Estimated by a model fitted to DFT

Task: estimate the ML-r2SCAN+rVV10 result for the Ta5B6(010)/WB2(0001) interface.
Answer: interfacial work of separation 6.53 J/m2

Task: estimate the ML-r2SCAN+rVV10 result for the ErMg(110)/CrO2(110) interface.
Answer: interfacial work of separation 4.6 J/m2

Q: What does ML-r2SCAN+rVV10 give for P-4m2 InGaAs2(100) [zincblende (110)] on Pn-3m Cu2O(110)?
A: The interfacial work of separation is 1.43 J/m2.

Task: estimate the ML-r2SCAN+rVV10 result for the V3Si(110)/Ni3Si(110) interface.
Answer: interfacial work of separation 6.16 J/m2

Q: What does ML-r2SCAN+rVV10 give for the Y6WO12(11-20)/ScCl3(0001) interface?
A: The interfacial work of separation is 0.33 J/m2.

Task: estimate the ML-r2SCAN+rVV10 result for P6/mmm MgB2(10-10) on Pm-3m TbZn(100).
Answer: interfacial work of separation 3.61 J/m2

Task: estimate the ML-r2SCAN+rVV10 result for Im-3m Mo(100) on Pbcn AlTaO4(001) (remark: this method failed a lab check: work of separation).
Answer: interfacial work of separation 1.87 J/m2

Task: estimate the ML-r2SCAN+rVV10 result for P63/mmc Ta2AlC(0001) on Pmc21 AlGaN2(110) [wurtzite (10-10)] (remark: this method failed a lab check: work of separation).
Answer: interfacial work of separation 3.91 J/m2

Q: What does ML-r2SCAN+rVV10 give for the Al(100)/MgSe2(100) interface (remark: this method failed a lab check: work of separation)?
A: The interfacial work of separation is 1.48 J/m2.

Task: estimate the ML-r2SCAN+rVV10 result for R-3m Sb2Te3(0001) on Pnma Sn2S3(001).
Answer: interfacial work of separation 0.24 J/m2

Q: What does ML-r2SCAN+rVV10 give for the In(101)/Ba2NF(01-12) interface (remark: this method failed a lab check: work of separation)?
A: The interfacial work of separation is 0.58 J/m2.

Q: What does ML-r2SCAN+rVV10 give for K(110) on B-ended TaB2(0001) (aluminium diboride structure) (remark: this method has passed no lab check, and failed one on pairs that react)?
A: The interfacial work of separation is 1.44 J/m2.